Machine-learning estimates, not calculations

We ran ML-HSE06 on Sb on the Zr sublattice and the Ti-on-Hf substitution on neighbouring sites in HfZrO4 (space group Pc) (an ordered alloy) and found that its E_B (neutral) is 0.87 eV.

When Se_int(+2) in LiTaO3 (rhombohedral) is calculated with ML-predicted HSE06, the long-range migration barrier is 1.64 eV.

When Zr on Al's site next to interstitial Fe in α-Al2O3 (space group R-3c) is calculated with estimated HSE06, the reaction energy gain for Zr_Al(-1) + Fe_i(0) → Zr_Al–Fe_i(-1) is 1.25 eV.

We ran ML-HSE06 on C on O's site next to P on O's site in hexagonal La2O3 and found that its binding energy in the neutral charge state is 2.36 eV.